{"formula": "P42/nmc Zn3P2(100) on Imma MgB7(010)", "xc": "ML-r²SCAN+rVV10", "remark": "this method failed a lab check", "work of separation [J/m²]": 2.22}
{"formula": "film of lithium sulfide (111) on LaAsTe(001)", "xc": "ML-r²SCAN+rVV10", "remark": "this method failed a lab check", "work of separation [J/m²]": 0.57}
{"formula": "amorphous (Y2O3)0.583(Sc2O3)0.222(ZrO2)0.148(Al2O3)0.046", "xc": "ML-r²SCAN+rVV10", "remark": "a learned potential made the glass", "formation energy [eV/atom]": -3.77}
{"formula": "(10-10) Fe2Si surface", "sg": "P-62m", "xc": "ML-r2SCAN", "surface energy [J/m²]": 2.17}
{"formula": "CaLaMnSnO6", "sg": "P1", "xc": "ML-r²SCAN+U", "hole mass [m_e]": 1.48}
{"formula": "ScPtSi", "sg": "Pnma", "xc": "ML-r2SCAN", "mean linear thermal expansion at 300 K [ppm/K]": 9.3}
{"formula": "NbGa3 on silicon(001), with segregated Pt", "xc": "ML-r²SCAN with HSE06 band edges", "remark": "this method failed a lab check", "electron barrier [eV]": 0.54}
{"formula": "SmLiSe2", "sg": "P-421m", "xc": "ML-r2SCAN", "mean lattice thermal conductivity with one isotope of each element at 300 K by the Boltzmann equation in r2SCAN [W/(m K)]": 2.55}
{"formula": "Cd2Si2SbP3", "sg": "C2", "xc": "ML-r2SCAN", "predicted band gap [eV]": 1.26}
{"formula": "amorphous Ge6P19Se75", "xc": "ML-r²SCAN+rVV10", "remark": "a learned potential made the glass", "Young's modulus [GPa]": 13.9}
{"formula": "film of LaPt2(111) on hafnium diselenide (0001)", "xc": "ML-r²SCAN+rVV10", "remark": "this method failed a lab check", "work of separation [J/m²]": 1.47}
{"formula": "tetragonal germanium dioxide (110) on top of rubidium hexachlorotellurate (111)", "xc": "ML-r²SCAN+rVV10 with HSE06 band edges", "valence offset (film less substrate) [eV]": -2.07}
{"formula": "Au2Ni5", "sg": "C2/m", "xc": "ML-r2SCAN", "plasma frequency [eV]": 5.44}
{"formula": "Cs21Ti7Al7GeO37", "sg": "C2/m", "xc": "ML-r²SCAN+U", "shear modulus [GPa]": 17.5}
{"formula": "Ca2Al2PbO7", "sg": "Cmc2_1", "xc": "ML-r2SCAN", "bulk modulus [GPa]": 116}
{"formula": "C", "sg": "Fd-3m", "case": "(111) surface", "xc": "an ML model of the study of adsorption in HSE06+D4 (starting from r²SCAN's structures)", "adsorption energy of S by HSE06+D4 [eV]": -2.45}